Estimates from a network trained on simulations for possibly hypothetical materials.

[an ML model of an optimally tuned hybrid with spin-orbit coupling] InMgO5P in Pnma, no. 62: predicted electronic band gap = 6.49 eV
[ML-r2SCAN+rVV10] P-3m1 Sb2Te(0001) on P42/mnm FeGa3(111) (remark: this method failed a lab check): work of separation (WoS) = 1.14 J m⁻²